# Machine-learning estimates for materials that may not exist (not simulated directly)

ML-DFT-r2SCAN predicts that orthorhombic Hf2ZrVRuAu6 (Amm2) has a daylight transmission at 10 nm thickness of 20.1 %.
ML-DFT-r2SCAN predicts that orthorhombic HoAl17Fe4 (Pmmn) has a daylight transmission at 10 nm thickness of 14.2 %.
ML-DFT-r2SCAN gives Mg2Ta2O5 (Im-3m) a daylight transmission at 10 nm thickness of 57.9 %.
ML-DFT-r2SCAN gives hexagonal Nb2CoZn3 (P63/mmc) a daylight transmission at 10 nm thickness of 21.0 %.
ML-DFT-r2SCAN gives tetragonal ZnCuTcPd6Au7 (P4/mmm) a daylight transmission at 10 nm thickness of 23.6 %.
ML-DFT-r2SCAN gives cubic CaScPdPt (F-43m) a daylight transmission at 10 nm thickness of 47.3 %.
ML-DFT-r2SCAN predicts that Hf6InZn (P-3m1) has a daylight transmission at 10 nm thickness of 21.4 %.
ML-DFT-r2SCAN gives orthorhombic Y8Pt2Au3 (Cmmm) a daylight transmission at 10 nm thickness of 38.2 %.
ML-DFT-r2SCAN predicts that rhombohedral SrLa3HfMg8Rh3 (R-3m) has a daylight transmission at 10 nm thickness of 29.1 %.
ML-DFT-r2SCAN predicts that Ca2NiIr3 (P63/mmc) has a daylight transmission at 10 nm thickness of 19.2 %.
ML-DFT-r2SCAN predicts that orthorhombic Y3Al2Zn9 (Immm) has a daylight transmission at 10 nm thickness of 22.9 %.
ML-DFT-r2SCAN predicts that tetragonal Mn2PdAl (P4/mmm) has a daylight transmission at 10 nm thickness of 28.4 %.